ML estimates

Crystal  Space group  Method  Result
Nb₅Ga₃B  P6₃/mcm, #193  ML-r²SCAN, quasi-harmonic to first order  direction-averaged linear expansion coefficient αL(300 K) computed with the r2SCAN functional 7.0 10⁻⁶/K
Rh₂GeSi  Amm2, #38  ML-r²SCAN, quasi-harmonic to first order  direction-averaged linear expansion coefficient αL(300 K) computed with the r2SCAN functional 9.4 10⁻⁶/K
Zr₂Ni₉In  P4/mmm, #123  ML-r²SCAN, quasi-harmonic to first order  direction-averaged linear expansion coefficient αL(300 K) computed with the r2SCAN functional 10.7 10⁻⁶/K
BiAlTeO₆  Pna2₁, #33  ML-r²SCAN, quasi-harmonic to first order  direction-averaged linear expansion coefficient αL(300 K) computed with the r2SCAN functional 6.3 10⁻⁶/K
Nb₅Pd₄Ge₄  I4/m, #87  ML-r²SCAN, quasi-harmonic to first order  direction-averaged linear expansion coefficient αL(300 K) computed with the r2SCAN functional 8.9 10⁻⁶/K
BiCdO2Cl  I4mm  ML-r²SCAN, quasi-harmonic to first order  direction-averaged linear expansion coefficient αL(300 K) computed with the r2SCAN functional 16.0 10⁻⁶/K
Ta₅Si₄  P4₁2₁2, #92  ML-r²SCAN, quasi-harmonic to first order  direction-averaged linear expansion coefficient αL(300 K) computed with the r2SCAN functional 6.7 10⁻⁶/K
La₄Sn₂Bi₆Rh₃  P4̄m2, #115  ML-r²SCAN+rVV10, quasi-harmonic to first order  direction-averaged linear expansion coefficient αL(300 K) computed with the r2SCAN functional 11.6 10⁻⁶/K
Sc₂Al₁₄Sb₁₅O  I4/mmm, #139  ML-r²SCAN, quasi-harmonic to first order  direction-averaged linear expansion coefficient αL(300 K) computed with the r2SCAN functional 6.8 10⁻⁶/K
Ca₃ZnN  Pm3̄m, #221  ML-r²SCAN, quasi-harmonic to first order  direction-averaged linear expansion coefficient αL(300 K) computed with the r2SCAN functional 14.7 10⁻⁶/K
Co₃I₄Br₂  P4̄2m, #111  ML-r²SCAN, quasi-harmonic to first order  direction-averaged linear expansion coefficient αL(300 K) computed with the r2SCAN functional 20.7 10⁻⁶/K
Nd₃Ag₃Sb₄  I4̄3d, #220  ML-r²SCAN, quasi-harmonic to first order  direction-averaged linear expansion coefficient αL(300 K) computed with the r2SCAN functional 15.1 10⁻⁶/K
Ni₂AlGe₃  P4̄m2, #115  ML-r²SCAN, quasi-harmonic to first order  direction-averaged linear expansion coefficient αL(300 K) computed with the r2SCAN functional 12.0 10⁻⁶/K
CaAlB₁₄  Imma, #74  ML-r²SCAN, quasi-harmonic to first order  direction-averaged linear expansion coefficient αL(300 K) computed with the r2SCAN functional 4.6 10⁻⁶/K
InC  R3̄, #148  ML-r²SCAN, quasi-harmonic to first order  direction-averaged linear expansion coefficient αL(300 K) computed with the r2SCAN functional 10.5 10⁻⁶/K
Sb2Ag6Pt3Si2  P-43m  ML-r²SCAN, quasi-harmonic to first order  direction-averaged linear expansion coefficient αL(300 K) computed with the r2SCAN functional 15.2 10⁻⁶/K
ZrCoP  Pnma, #62  ML-r2SCAN  αV/3 at room temperature 8.6 10⁻⁶/K
Gd₆GeO₁₁  Fm3̄m, #225  ML-r2SCAN  αV/3 at room temperature 8.4 10⁻⁶/K
DyMgScGe2Se6S2  P2/m  ML-r²SCAN, quasi-harmonic to first order  direction-averaged linear expansion coefficient αL(300 K) computed with the r2SCAN functional 11.0 10⁻⁶/K
V₂MoO₅  C2/c, #15  ML-r²SCAN, quasi-harmonic to first order  direction-averaged linear expansion coefficient αL(300 K) computed with the r2SCAN functional 5.2 10⁻⁶/K
BeAlO3  P21/c  ML-r²SCAN, quasi-harmonic to first order  direction-averaged linear expansion coefficient αL(300 K) computed with the r2SCAN functional 3.9 10⁻⁶/K
KNaCdP2O7  P21/c  ML-r²SCAN, quasi-harmonic to first order  direction-averaged linear expansion coefficient αL(300 K) computed with the r2SCAN functional 15.8 10⁻⁶/K
Al₂O(SeO₃)(SeO₄)  C2/c, #15  ML-r²SCAN+rVV10, quasi-harmonic to first order  direction-averaged linear expansion coefficient αL(300 K) computed with the r2SCAN functional 13.9 10⁻⁶/K
OsCoSi2  P21  ML-r²SCAN, quasi-harmonic to first order  direction-averaged linear expansion coefficient αL(300 K) computed with the r2SCAN functional 6.9 10⁻⁶/K